Output of a DFT surrogate for known or invented materials (not simulated directly)

We ran ML-r²SCAN on Ca3F12La4S6Y2 (space group P21/c) and found that its estimated band gap is 2.72 eV.
When TiSi3 in contact with hafnium silicate is calculated with ML-r²SCAN (remark: a learned potential made the glass; this method failed a lab check), the metal gate effective work function is 4.26 eV.
When BeCdSi2Sb4 (space group I-42m) is calculated with ML-HSE06, the estimated band gap is 0.24 eV.
When Au in Ni at 550 K is calculated with ML-r²SCAN, the ΔG_seg at grain boundaries is -0.61 eV.
When Ca3Ni (space group P63/mcm) is calculated with ML-r²SCAN, the bulk modulus is 23.3 GPa.
We ran ML-r2SCAN+rVV10 on titanium(0001) in contact with V-ended trivanadium silicide (111) (remark: this method failed a lab check) and found that its interfacial work of separation is 4.38 J m⁻².
We ran ML-r²SCAN on LaScSr2 (110) (space group Cmcm) and found that its work function φ is 2.63 eV.
We ran ML-r²SCAN on BaCa2Mg (space group I4/mmm) and found that its E_form is 0.00 eV atom⁻¹.
When Ba2InS5Tb (space group Cmc21) is calculated with ML-r2SCAN+rVV10, the average electron effective mass is 0.39 m0.
We ran ML-PBEsol on a neutral O vacancy in CaGeO3 (space group P-3m1) (O-rich) and found that its energy of formation is 4.62 eV.
We ran ML-r2SCAN+U on MnO6Ti2Zn (space group R3) and found that its hole effective mass is 8.2 m0.
When As2O8SrTi (11-2) (space group C2/m) (from the bulk band edges) is calculated with ML-r²SCAN, the ionization energy is 7.98 eV.
When Cr2FeN3 (space group R-3m) is calculated with ML-HSE06, the estimated band gap is 0.84 eV.
We ran ML-r²SCAN on a neutral Mg vacancy in SrLaMg2Co (space group P4/mmm) (Mg-rich) and found that its energy of formation is 1.24 eV.
We ran ML-r²SCAN on Sr2Rh2Ir (space group P-4) and found that its bulk modulus is 89 GPa.
When K0.5Na0.5TaO3/PbTiO3 on Ba0.5Pb0.5TiO3(001) is calculated with an ML model of a dielectric-dependent hybrid+SOC (remark: this method failed a lab check), the valence band discontinuity ΔE_v (positive if higher in K0.5Na0.5TaO3) is -1.25 eV.